# Output of a DFT surrogate for real and hypothetical materials

Calculations on UBa$_{2}$O$_{3}$N (space group Immm, No. 71) with ML-r2SCAN meta-GGA yield a CBM effective mass of 1.21 m_0.